Properties predicted by machine learning for possibly hypothetical materials (not first-principles results):

## orthorhombic RuB$_2$(100) on top of orthorhombic SnWO$_4$(010)
ML-r2SCAN+rVV10 with HSE06 band edges results
remark: this method failed a lab check
barrier height Φ$_{Bn}$: 0.2 eV

## rutile-type IrO$_2$(100) on top of rhombohedral Bi$_2$Te$_3$(0001)
ML-r2SCAN+rVV10 with HSE06 band edges results
remark: this method failed a lab check
barrier height Φ$_{Bn}$: -0.3 eV